Task: estimate the ML-r2SCAN result for Sc2YbS4 (No. 62).
Answer: bulk over shear modulus 1.79

Task: estimate the ML-r2SCAN result for ScPdIr6 (No. 225).
Answer: bulk over shear modulus 1.85

Q: What does ML-r2SCAN give for Na3OF (No. 146)?
A: The bulk over shear modulus is 1.80.

Q: What does ML-r2SCAN+rVV10 give for MnHfTe4 (No. 12)?
A: The bulk over shear modulus is 2.02.